Machine-learning estimates, not calculations

ML-predicted r2SCAN+rVV10 run on Zr5Al3C(10-10) on rhombohedral BaTiO3(11-20) (remark: this method failed a lab check: work of separation) finished: interface separation energy = 1.9 J/m^2
ML-predicted r2SCAN+rVV10 run on TiSi(210) on Mg2SiO4(010) (remark: this method failed a lab check: work of separation) finished: interface separation energy = 1.5 J/m^2
ML-predicted r2SCAN+rVV10 run on CrO2(101) on LaNbO4(110) (remark: this method failed a lab check: work of separation) finished: interface separation energy = 1.5 J/m^2
ML-predicted r2SCAN+rVV10 run on CoSn(10-10) on Ho(0001) finished: interface separation energy = 3.3 J/m^2
ML-predicted r2SCAN+rVV10 run on I4/mmm Ba4As2O(101) on Fm-3m K2S(111) finished: interface separation energy = 0.5 J/m^2
ML-predicted r2SCAN+rVV10 run on Pnma Ir3Si4(100) on I4/mmm Pt2Si(101) finished: interface separation energy = 2.9 J/m^2
ML-predicted r2SCAN+rVV10 run on Ti(0001) on MgGeN2(100) (remark: this method failed a lab check: work of separation) finished: interface separation energy = 3.3 J/m^2
ML-predicted r2SCAN+rVV10 run on Mn5Ge3(10-10) on PdAs2(110) finished: interface separation energy = 1.9 J/m^2
ML-predicted r2SCAN+rVV10 run on InTe(111) on PdAs2(111) finished: interface separation energy = 1.5 J/m^2
ML-predicted r2SCAN+rVV10 run on P6/mmm ScB2(10-11) on R-3m Bi2Te3(0001) (remark: this method failed a lab check: work of separation) finished: interface separation energy = 0.9 J/m^2
ML-predicted r2SCAN+rVV10 run on In(101) on Ti2N(110) (anti-rutile structure) (remark: this method has passed no lab check, and failed one on pairs that react) finished: work of interfacial separation per unit area = 2.7 J/m^2
ML-predicted r2SCAN+rVV10 run on ZrIr3(110) on YGe3(021) finished: interface separation energy = 4.1 J/m^2
ML-predicted r2SCAN+rVV10 run on Ti5Se4(100) on WTe2(001) finished: interface separation energy = 0.3 J/m^2
ML-predicted r2SCAN+rVV10 run on Fe2B(001) on NdSb(100) finished: interface separation energy = 2.5 J/m^2
ML-predicted r2SCAN+rVV10 run on NbPd3(101) on Si2N2O(110) (remark: this method failed a lab check: work of separation) finished: interface separation energy = 3.1 J/m^2
ML-predicted r2SCAN+rVV10 run on TiGa3(101) on MnSb(10-10) finished: interface separation energy = 1.9 J/m^2
ML-predicted r2SCAN+rVV10 run on Cmcm ZrSi2(010) on Pm-3m TiRu(111) finished: interface separation energy = 5.1 J/m^2
ML-predicted r2SCAN+rVV10 run on Pbcn W2C(111) on Pm-3m LaZn(100) finished: interface separation energy = 3.4 J/m^2
ML-predicted r2SCAN+rVV10 run on Pm-3n Nb3Pt(110) on Pm-3m YPd3(111) finished: interface separation energy = 3.6 J/m^2
ML-predicted r2SCAN+rVV10 run on Ni3Sn4(100) on Sc2C(01-11) finished: interface separation energy = 3 J/m^2
ML-predicted r2SCAN+rVV10 run on V3Ge(111) on RbDyO2(0001) (remark: this method failed a lab check: work of separation) finished: interface separation energy = 0.5 J/m^2
ML-predicted r2SCAN+rVV10 run on PrHg(110) on TaN(10-11) [P-6m2] finished: interface separation energy = 2.9 J/m^2
ML-predicted r2SCAN+rVV10 run on Ti(0001)/B-ended TiB2(0001) (remark: this method has passed no lab check, and failed one on pairs that react) finished: work of interfacial separation per unit area = 8.3 J/m^2
ML-predicted r2SCAN+rVV10 run on PbSe(100) on InP(100) finished: interface separation energy = 0.8 J/m^2
ML-predicted r2SCAN+rVV10 run on CuGaS2(110) on ZnSe2(110) finished: interface separation energy = 0.7 J/m^2
ML-predicted r2SCAN+rVV10 run on W(110)/ZnAl2O4(001) (remark: this method failed a lab check: a work of adhesion's change between two substrates) finished: work of interfacial separation per unit area = 1.6 J/m^2
ML-predicted r2SCAN+rVV10 run on LaMg(100) on MnO(100) (remark: this method failed a lab check: work of separation) finished: interface separation energy = 1.4 J/m^2
ML-predicted r2SCAN+rVV10 run on Mg4Nb2O9(0001) on InS(010) finished: interface separation energy = 0.5 J/m^2
ML-predicted r2SCAN+rVV10 run on P63/mmc NbSe2(0001) on P6/mmm YB2(10-11) finished: interface separation energy = 1.7 J/m^2
ML-predicted r2SCAN+rVV10 run on Fm-3m Cu(100) on P63/mcm Zr5Al3C(10-10) finished: interface separation energy = 3.3 J/m^2
ML-predicted r2SCAN+rVV10 run on Mo2B(001) on TlCl(110) (remark: this method failed a lab check: work of separation) finished: interface separation energy = 1.4 J/m^2
ML-predicted r2SCAN+rVV10 run on I4/mmm MoSi2(001) on I4/mmm NbPd3(112) finished: interface separation energy = 3.9 J/m^2